Crystal; Space group; Case; Theory; Surface formation energy [J m-2]
(110) Ca2Cu7O12Sc7Se12 surface; Im-3, #204; -; ML-DFT (r2SCAN); 0.65
magnesium iron gallium oxide MgFeGaO4; Imma, #74; (110) face; ML-r2SCAN+U; 1.35